Output of a DFT surrogate for real and hypothetical materials (not calculations):

With ML-r²SCAN+rVV10, we obtain for I41/amd ScVO4(100) on P63/mmc InSe(0001) (remark: this method failed a lab check) a work per unit area to separate the interface into two free surfaces of 0.24 J m-2. Calculations on P42/mnm CoF2(101) with a Fm-3m TbTe(100) overlayer with ML-r²SCAN+rVV10 (remark: this method failed a lab check) yield a work per unit area to separate the interface into two free surfaces of 1.14 J m-2. With ML-r²SCAN+rVV10, we obtain for Pm-3m MgAg(100) on P6/mmm LaGa2(0001) (remark: this method failed a lab check) a work per unit area to separate the interface into two free surfaces of 2.35 J m-2. With ML-r²SCAN+rVV10, we obtain for I4/mmm Ca4As2O(001) with a F-43m GaAs(110) overlayer (remark: this method failed a lab check) a work per unit area to separate the interface into two free surfaces of 0.54 J m-2. Calculations on Pnma Nd2S3(101) on F-43m SiGe(110), fit 2 with ML-r²SCAN+rVV10 (remark: this method failed a lab check) yield a work per unit area to separate the interface into two free surfaces of 0.98 J m-2. With ML-r²SCAN+rVV10, we obtain for P21/m ZrS3(001) with a P63mc CdSe(10-10) overlayer (remark: this method failed a lab check) a work per unit area to separate the interface into two free surfaces of 0.22 J m-2. With ML-r²SCAN+rVV10, we obtain for P21/c SrBiO3(011) with a R-3m B6P(0001) overlayer, coincidence cell 2 (remark: this method failed a lab check) a work per unit area to separate the interface into two free surfaces of 3.55 J m-2. Calculations on Fm-3m La(111) on C2221 Y3TaO7(110) with ML-r²SCAN+rVV10 (remark: this method failed a lab check) yield a work per unit area to separate the interface into two free surfaces of 1.67 J m-2. With ML-r²SCAN+rVV10, we obtain for Fm-3m TaN(100) with a Fm-3m Rb2S(111) overlayer (remark: this method failed a lab check) a work per unit area to separate the interface into two free surfaces of 0.32 J m-2. With ML-r²SCAN+rVV10, we obtain for P63/mcm Sc5Ge3(0001) with a Fm-3m Pd(111) overlayer (remark: this method failed a lab check) a work per unit area to separate the interface into two free surfaces of 4.38 J m-2. With ML-r²SCAN+rVV10, we obtain for C2/c Pd5B2(100) on Fm-3m LaS(100) (remark: this method failed a lab check) a work per unit area to separate the interface into two free surfaces of 2.20 J m-2. With ML-r²SCAN+rVV10, we obtain for I4/mmm Ca4P2O(001) with a P-6m2 NbN(10-10) overlayer (remark: this method failed a lab check) a work per unit area to separate the interface into two free surfaces of 1.02 J m-2. With ML-r²SCAN+rVV10, we obtain for P42/mnm IrO2(100) with a R-3m PdCoO2(01-15) overlayer, coincidence cell 2 (remark: this method failed a lab check) a work per unit area to separate the interface into two free surfaces of 2.46 J m-2. With ML-r²SCAN+rVV10, we obtain for F-43m SiC(100) with a Pnma GdScO3(001) overlayer (remark: this method failed a lab check) a work per unit area to separate the interface into two free surfaces of 3.21 J m-2. Calculations on P41212 SiO2(101) with a P63mc PbI2(0001) [4H polytype] overlayer with ML-r²SCAN+rVV10 (remark: this method failed a lab check) yield a work per unit area to separate the interface into two free surfaces of 0.75 J m-2. Calculations on Pnma ScAlO3(110) with a Fm-3m ScS(100) overlayer with ML-r²SCAN+rVV10 (remark: this method failed a lab check) yield a work per unit area to separate the interface into two free surfaces of 1.21 J m-2.